Predictions of a model fitted to DFT for possibly hypothetical materials.

monoclinic LaCuS₂ [P2₁/c], at 300 K by ML-r2SCAN+rVV10 -> isotopically pure lattice thermal conductivity 1.47 W m-1 K-1
trigonal Rh₂WO₆ [P-31m], at 300 K by ML-DFT (r2SCAN) -> isotopically pure lattice thermal conductivity 30.4 W m-1 K-1
rhombohedral Cs₈Ta₆TlInPb₃O₂₅ [R3m], at 300 K by ML-DFT (r2SCAN) -> isotopically pure lattice thermal conductivity 0.94 W m-1 K-1
monoclinic C₁₂H₁₀N₄ [P2₁/c] by ML-r2SCAN+rVV10 -> Tr(κL)/3 of the isotopically pure material at 300 K (BTE, r2SCAN functional) 1.92 W m-1 K-1
trigonal Be₂Si₃₂C₃ [P3m1], at 300 K by ML-DFT (r2SCAN) -> isotopically pure lattice thermal conductivity 48 W m-1 K-1
rhombohedral Li₂HfTiRh₂GePt [R3m], temperature: 300 by ML-DFT (r2SCAN) -> Tr(κL)/3 of the isotopically pure material at 300 K (BTE, r2SCAN functional) 7.7 W m-1 K-1
rhombohedral Mg₂HoSbO₆ [R3], at 300 K by ML-DFT (r2SCAN) -> isotopically pure lattice thermal conductivity 8.7 W m-1 K-1
C10H16N6S [P-1] by ML-DFT (r2SCAN) -> Tr(κL)/3 of the isotopically pure material at 300 K (BTE, r2SCAN functional) 1.45 W m-1 K-1
InCr(SbO3)2 [R-3], at 300 K by ML-r2SCAN+U -> isotopically pure lattice thermal conductivity 6.2 W m-1 K-1
MgW2O7 [P2/c], at 300 K by ML-DFT (r2SCAN) -> isotopically pure lattice thermal conductivity 4.4 W m-1 K-1
triclinic Pb₅Bi₂S₈ [P-1], at 300 K by ML-r2SCAN+rVV10 -> isotopically pure lattice thermal conductivity 0.73 W m-1 K-1
triclinic CdSrCeZrO₆ [P-1] by ML-DFT (r2SCAN) -> Tr(κL)/3 of the isotopically pure material at 300 K (BTE, r2SCAN functional) 2.26 W m-1 K-1
tetragonal Lu₂Si₂O₇ (lutetium pyrosilicate) [P4₁2₁2], at 300 K by ML-DFT (r2SCAN) -> isotopically pure lattice thermal conductivity 6.4 W m-1 K-1
Ba6ScInN6 [C2/m], at 300 K by ML-DFT (r2SCAN) -> isotopically pure lattice thermal conductivity 1.18 W m-1 K-1
Bi2BaO4 [P4/ncc], at 300 K by ML-DFT (r2SCAN) -> isotopically pure lattice thermal conductivity 1.71 W m-1 K-1
Ca4SnW2O12 [R-3], temperature: 300 by ML-DFT (r2SCAN) -> Tr(κL)/3 of the isotopically pure material at 300 K (BTE, r2SCAN functional) 3.9 W m-1 K-1
rhombohedral Cs₂RbAlCl₆ [R-3m], at 300 K by ML-DFT (r2SCAN) -> isotopically pure lattice thermal conductivity 0.44 W m-1 K-1
rhombohedral Ba₅Ca₁₀Ge₆S₃ [R3m], at 300 K by ML-r2SCAN+rVV10 -> isotopically pure lattice thermal conductivity 1.14 W m-1 K-1
tetragonal CuAlTe₂ (copper aluminum ditelluride) [I-42d], at 300 K by ML-r2SCAN+rVV10 -> isotopically pure lattice thermal conductivity 11.1 W m-1 K-1
monoclinic Cs₃Cr₁₁S₁₈ [C2/m], at 300 K by ML-DFT (r2SCAN) -> isotopically pure lattice thermal conductivity 5.3 W m-1 K-1
rhombohedral YMg₂Cr₃Te₈ [R-3m], at 300 K by ML-DFT (r2SCAN) -> isotopically pure lattice thermal conductivity 5.4 W m-1 K-1
orthorhombic La₃Mg₁₂Sb₁₀P [Pnma], at 300 K by ML-r2SCAN+rVV10 -> isotopically pure lattice thermal conductivity 1.22 W m-1 K-1
rhombohedral CdGa₄Sb₄S [R3m] by ML-DFT (r2SCAN) -> Tr(κL)/3 of the isotopically pure material at 300 K (BTE, r2SCAN functional) 13.0 W m-1 K-1
monoclinic ZnPdPt₂S₆ [Cm], at 300 K by ML-DFT (r2SCAN) -> isotopically pure lattice thermal conductivity 15.1 W m-1 K-1
trigonal HfTiTe₂Ru₂O₁₂ [P-31c], at 300 K by ML-DFT (r2SCAN) -> isotopically pure lattice thermal conductivity 3.9 W m-1 K-1
MoTeSe [P-3m1] by ML-r2SCAN+rVV10 -> Tr(κL)/3 of the isotopically pure material at 300 K (BTE, r2SCAN functional) 24.0 W m-1 K-1
hexagonal La₃AgSiS₇ [P6₃], at 300 K by ML-DFT (r2SCAN) -> isotopically pure lattice thermal conductivity 2.31 W m-1 K-1
orthorhombic BaMgS₂ [Cmcm], at 300 K by ML-DFT (r2SCAN) -> isotopically pure lattice thermal conductivity 2.83 W m-1 K-1
rhombohedral Y₆HgTeSe₇ [R-3m], at 300 K by ML-r2SCAN+rVV10 -> isotopically pure lattice thermal conductivity 2.22 W m-1 K-1
tetragonal Ga₂SnTe [I-42d], at 300 K by ML-r2SCAN+rVV10 -> isotopically pure lattice thermal conductivity 9.2 W m-1 K-1
orthorhombic ThFe₄As₁₀P₂ [Pmmm] by ML-DFT (r2SCAN) -> Tr(κL)/3 of the isotopically pure material at 300 K (BTE, r2SCAN functional) 5.2 W m-1 K-1
Na4Sc3GdSi8O24 [P2] by ML-DFT (r2SCAN) -> Tr(κL)/3 of the isotopically pure material at 300 K (BTE, r2SCAN functional) 3.13 W m-1 K-1